Formula & Symmetry & System & Functional & Remark & Result \\
\hline
Fm-3m Li2Se (111)/F-43m TiCoSb (110) heterointerface & - & - & ML-r²SCAN+rVV10 with HSE06 band edges & - & hole barrier from the film into the substrate -1.98 eV \\
orthorhombic sodium bismuth disulfide & Ccc2 & - & ML-DFT-r2SCAN & - & CBM effective mass 0.28 m_e \\
rhombohedral Sb3AsS6 & R3m & - & ML-r²SCAN+rVV10 & - & CBM effective mass 0.31 m_e \\
ZrMo2 on AlGaSb2(001) & - & - & ML-DFT-r2SCAN & - & interfacial energy γ 0.38 J m⁻² \\
Pm-3m PrB6 (111) contact to R-3m Ge4As2Te7 (0001) & - & - & ML-r²SCAN+rVV10 with HSE06 band edges & this method failed a lab check; 4f levels left out & Schottky barrier to the conduction band -0.06 eV \\
orthorhombic Hg2GaCl5 & Cmme & - & ML-r²SCAN+rVV10 & - & Tr(κ_L)/3 of the isotopically pure material at room temperature (BTE, r2SCAN functional) 0.45 W m-1 K-1 \\
monoclinic Sr29Ac2O32 & C2/m & - & ML-r²SCANh & - & static ε_r 17.9 \\
orthorhombic Rb2MgTe2 & Ibam & neutral tellurium vacancy (V_Te), Te-rich chemical potentials & ML-r²SCAN+rVV10 & - & defect formation enthalpy ΔH_f 3.96 eV \\
tetragonal Si4Zn5 & I4/mmm & Zn_i diffusion, path: the easiest & ML-r²SCAN on a learned potential's paths & - & migration barrier 0.18 eV \\
orthorhombic CaSnN2 & Pna21 & - & ML-DFT-HSE06 & - & high-frequency dielectric constant ε_∞ 5.11 \\
amorphous Si0.12As0.38Se0.5 & - & - & an ML model of a learned potential & - & ρ_mass 3.82 g/cc \\
tetragonal Mn9V3Ni3N4 & P-4m2 & - & ML-DFT-PBEsol & - & intrinsic resistivity at 300 K 100 μΩ-cm \\